{"compound": "Br2Zn", "space_group": "I41/acd", "method": "ML-r2SCAN+rVV10", "K_0 [GPa]": 15}
{"compound": "Ag4Al5Cu5Ta2", "space_group": "Pmma", "method": "ML-r²SCAN", "K_0 [GPa]": 138}